1. CaRh2B2 in I4/mmm: ML-r2SCAN ρ(300 K) 19.0 μΩ-cm
2. tetragonal CaPd₅Ga in No. 123: ML-r2SCAN ρ(300 K) 8.7 μΩ-cm
3. ScRu2 in P6/mmm: ML-r2SCAN ρ(300 K) 38.7 μΩ-cm
4. Fe5Sb5Te8 in R3m: ML-r2SCAN ρ(300 K) 114 μΩ-cm
5. hexagonal LaNiPd in No. 189: ML-r2SCAN ρ(300 K) 44.3 μΩ-cm
6. orthorhombic SrMg₂Ga₆ in No. 71: ML-r2SCAN ρ(300 K) 24.9 μΩ-cm
7. Ti6TaCo5 in Immm: ML-PBEsol+SOC ρ(300 K) 41.9 μΩ-cm
8. monoclinic NpAsS in No. 11: ML-PBEsol+SOC ρ(300 K) 65 μΩ-cm
9. monoclinic TiZn₂ in No. 4: ML-PBEsol+SOC ρ(300 K) 62 μΩ-cm
10. triclinic Fe₈C in No. 2: ML-PBEsol ρ(300 K) 32.4 μΩ-cm
11. antiperovskite Ni₃ZnC: ML-r2SCAN ρ(300 K) 54 μΩ-cm
12. hexagonal Zr₆MoBi₂ in No. 189: ML-r2SCAN ρ(300 K) 113 μΩ-cm
13. orthorhombic Nb₈Co₂Pd₃Pt₃ in No. 25: ML-PBEsol ρ(300 K) 49 μΩ-cm
14. monoclinic PdB in No. 10: ML-r2SCAN ρ(300 K) 13.9 μΩ-cm
15. hexagonal CoTiB₄ in No. 191: ML-r2SCAN ρ(300 K) 20.5 μΩ-cm
16. cubic Sr₂Au in No. 225: ML-r2SCAN ρ(300 K) 31.1 μΩ-cm
17. tetragonal KNaTaMoO₆ in No. 100: ML-r2SCAN ρ(300 K) 24.7 μΩ-cm
18. LaCdNb in P63mc: ML-r2SCAN ρ(300 K) 103 μΩ-cm
19. rhombohedral La₇V₁₂NiPt₃ in No. 146: ML-r2SCAN ρ(300 K) 230 μΩ-cm
20. tetragonal SmNi₂B₂H in No. 139: ML-r2SCAN ρ(300 K) 20.2 μΩ-cm
21. Cu5Si2SnP3Pt10 in Pmmm: ML-r2SCAN ρ(300 K) 24.2 μΩ-cm
22. triclinic ZrTi₁₃ in No. 1: ML-r2SCAN ρ(300 K) 146 μΩ-cm
23. tetragonal SrFeGe₃ in No. 115: ML-r2SCAN ρ(300 K) 60 μΩ-cm
24. cubic Ga₃Ir in No. 221: ML-r2SCAN ρ(300 K) 35.4 μΩ-cm
25. ScSn2 in I41/amd: ML-PBEsol+SOC ρ(300 K) 29.0 μΩ-cm
26. tetragonal Th₃Nb₂Mo₃Os₆ in No. 123: ML-PBEsol ρ(300 K) 53 μΩ-cm
27. Ti5Bi in P6/mmm: ML-r2SCAN ρ(300 K) 92 μΩ-cm
28. tetragonal FeAu₂Al₇ in No. 128: ML-PBEsol ρ(300 K) 33.9 μΩ-cm
29. W3CoBe3B2 in P3m1: ML-r2SCAN ρ(300 K) 34.5 μΩ-cm
30. orthorhombic Ag₂Pt₃Si₅ in No. 72: ML-r2SCAN ρ(300 K) 41.9 μΩ-cm
31. tetragonal Hf₄Cu₃Sb in No. 139: ML-PBEsol+SOC ρ(300 K) 77 μΩ-cm
32. hexagonal TaGa₂Fe₂Ag in No. 186: ML-r2SCAN ρ(300 K) 63 μΩ-cm